Rough figures, taken from calculations and perturbed at random.

In the approximate r²SCAN+rVV10 description of the Ni(100)–GaSe monolayer interface, the unrelaxed work of separation is 0.80 J/m².
The value we adopt for the approximate r²SCAN+rVV10 with HSE06 band edges conduction offset (film less substrate) of C2/c Al2Ge2O7(100) on P-1 In4Sn3O12(001) is about 3.78 eV.
The approximate DFT-r2SCAN number for the upper bound on the migration barrier (within the (1 0 0) plane) of B diffusing interstitially in monoclinic ZrO2 (q=+3) is about 1.02 eV.
The approximate r²SCAN+rVV10 with HSE06 band edges functional places the electron barrier from the lower sheet into the upper for a vertical SnS2/BiOI heterostructure of monolayers at 0.1 eV.
For the AlxGa1−xAs (x = 0.4375)/AlxGa1−xAs (x = 0.25) heterojunction on GaAs(001), we find the approximate HSE06 + SOC hole barrier from the first layer into the second to be about 0.0 eV.
For a pair made of substitutional B on the C site and substitutional O on the C site in 4H-SiC (P63mc), approximate DFT-r2SCAN gives the transition level above valence band (+1/0) as about 2.3 eV.
